crystal; symmetry; case; method; remark; result
PdGa2O5; R-3m; neutral Ga-site vacancy (V_Ga), at the Ga-rich extreme; ML-r2SCAN; -; defect formation enthalpy ΔH_f 8.07 eV
SrPdSnSe2S2; P4/nbm; -; ML-r2SCAN; -; conduction-band effective mass 0.54 m_e
Sr3Rh2Ga7; Cmmm; (151) surface; ML-r2SCAN; -; work function 3.33 eV
Te0.4Sn0.22Ga0.18Ge0.13S0.07 glass; -; -; ML-r2SCAN+D3; a learned potential made the glass; formation energy -0.17 eV/atom
Ba3ThS7; Imm2; Ta incorporated on the S sublattice (Ta_S); an ML model of the study of a defect (r2SCAN, against HSE06's band edges); further charges may be stable; defect formation energy E_f (E_F at midgap, most favorable chemical potentials) 5.45 eV
MgIn2Ga4Au3; Cmmm; -; ML-r2SCAN; -; plasma frequency 6.39 eV
CuPd (110) in contact with LiGaO2 (100); -; -; ML-r2SCAN+rVV10 with HSE06 band edges; -; φ_Bn 2.16 eV
hexagonal Be (10-10) grown on β-TeO3 (10-11); -; -; ML-r2SCAN+rVV10; this method failed a lab check; work per unit area to separate the interface into two free surfaces 5.85 J/m2
Ta2P3; Pnna; -; ML-r2SCAN; -; estimated bandgap energy 0.00 eV
Ca2Pd2Al; Immm; -; ML-r2SCAN; -; K_0 68 GPa
a-Nb2Zr2O9 on MoS2 monolayer; -; -; ML-r2SCAN with hybrid band edges; "a learned potential made the glass; this method failed a lab check"; electron barrier height 0.89 eV
S0.78Si0.12Te0.06Sb0.04 glass; -; -; ML-r2SCAN+D3; a learned potential made the glass; formation energy -0.17 eV/atom
Cu2RaO3; P6_3/mmc; -; ML-r2SCAN+rVV10; -; estimated bandgap energy 0.20 eV
Se0.59Te0.3Ge0.11 glass; -; -; ML-r2SCAN+rVV10; a learned potential made the glass; formation energy 0.00 eV/atom
V4ScAlC2; P-6m2; -; ML-r2SCAN; -; resistivity ρ at 300 K 29.9 μΩ cm
Ce (001) in contact with LiCl (110); -; -; ML-r2SCAN+rVV10 with HSE06 band edges; -; φ_Bn 2.33 eV